Estimates from a network trained on simulations for materials that may not exist

formula; theory; remark; result
Pb₀.₅Sr₀.₅HfO₃/KSb₀.₂₅Ta₀.₇₅O₃ heterojunction grown on KTaO₃(001); an ML model of a dielectric-dependent hybrid+SOC; this method failed a lab check; valence band lineup (Sr₀.₅Pb₀.₅HfO₃ measured from KTa₀.₇₅Sb₀.₂₅O₃) 1.2 eV
AgTaO3/KNbO3 on La0.5Bi0.5AlO3(001); an ML model of a dielectric-dependent hybrid+SOC; this method failed a lab check; valence band lineup (AgTaO₃ measured from KNbO₃) 0.8 eV
PbTi₀.₇₅Zr₀.₂₅O₃/CaSnO₃ heterojunction grown on SrGeO₃(001); an ML model of a dielectric-dependent hybrid+SOC; this method failed a lab check; valence band lineup (PbZr₀.₂₅Ti₀.₇₅O₃ measured from CaSnO₃) 2.0 eV
LaInO3/LaGa0.25Sc0.75O3 on KNbO3(001); an ML model of a dielectric-dependent hybrid+SOC; this method failed a lab check; valence band lineup (LaInO₃ measured from LaGa₀.₂₅Sc₀.₇₅O₃) 0.2 eV
SrTi₀.₅Hf₀.₅O₃/Ca₀.₅Ba₀.₅ZrO₃ heterojunction grown on SrTiO₃(001); an ML model of a dielectric-dependent hybrid+SOC; this method failed a lab check; valence band lineup (SrHf₀.₅Ti₀.₅O₃ measured from Ba₀.₅Ca₀.₅ZrO₃) 0.2 eV
β-Ga₂O₃/β-Ga₀.₅Al₁.₅O₃ heterojunction grown on β-Al₀.₅In₀.₅GaO₃(001); an ML model of a dielectric-dependent hybrid+SOC; this method failed a lab check; valence band lineup (β-Ga₂O₃ measured from β-Al₁.₅Ga₀.₅O₃) 0.3 eV
SrSnO3/KTaO3 on SrHf0.5Ti0.5O3(001); an ML model of a dielectric-dependent hybrid+SOC; this method failed a lab check; valence band lineup (SrSnO₃ measured from KTaO₃) -0.5 eV
β-Ga₁.₂₅Al₀.₇₅O₃/β-Ga₀.₅Al₁.₅O₃ heterojunction grown on β-Ga₂O₃(010); an ML model of a dielectric-dependent hybrid+SOC; this method failed a lab check; valence band lineup (β-Al₀.₇₅Ga₁.₂₅O₃ measured from β-Al₁.₅Ga₀.₅O₃) 0.2 eV
SrSn0.25Ti0.75O3/KNb0.75Sb0.25O3 on BiAl0.25Sc0.75O3(001); an ML model of a dielectric-dependent hybrid+SOC; this method failed a lab check; valence band lineup (SrSn₀.₂₅Ti₀.₇₅O₃ measured from KNb₀.₇₅Sb₀.₂₅O₃) 0.2 eV
β-Al0.75Ga1.25O3/β-Al0.25In0.5Ga1.25O3 on β-Al0.5Ga1.5O3(001); an ML model of a dielectric-dependent hybrid+SOC; this method failed a lab check; valence band lineup (β-Al₀.₇₅Ga₁.₂₅O₃ measured from β-Al₀.₂₅In₀.₅Ga₁.₂₅O₃) -0.3 eV
NaTaO₃/PbSnO₃ heterojunction grown on CaZrO₃(001); an ML model of a dielectric-dependent hybrid+SOC; this method failed a lab check; valence band lineup (NaTaO₃ measured from PbSnO₃) -0.6 eV
SrGe₀.₂₅Sn₀.₇₅O₃/Sr₀.₅Ba₀.₅TiO₃ heterojunction grown on PbZr₀.₂₅Sn₀.₇₅O₃(001); an ML model of a dielectric-dependent hybrid+SOC; this method failed a lab check; valence band lineup (SrSn₀.₇₅Ge₀.₂₅O₃ measured from Ba₀.₅Sr₀.₅TiO₃) -0.7 eV